Surrogate-model predictions

Q: What does ML-predicted HSE06 give for the Mn_i defect as a nearest neighbour of an interstitial Na atom in bixbyite In2O3 in Ia-3 (remark: shallow levels aren't counted)?
A: The distance of the +3/+2 level below the conduction band is 1.01 eV.

Q: What does surrogate HSE06 give for a complex of substitutional germanium on the hafnium sublattice and magnesium at a hafnium site in HfZrO4 in Pc (an ordered alloy) (remark: shallow levels aren't counted)?
A: The charge transition level (-2/-4) below the conduction band minimum is 1.1 eV.

Q: What does surrogate HSE06 give for Cl on O's site next to Mg on Al's site in θ-Al2O3 (remark: shallow levels aren't counted)?
A: The transition level below conduction band (+2/+1) is 6.39 eV.

Task: estimate the estimated HSE06 result for Ag on Ga's site next to Ag on Ga's site in zinc-blende GaAs (remark: shallow levels aren't counted).
Answer: ε(-3/-4) measured down from the conduction band edge 0 eV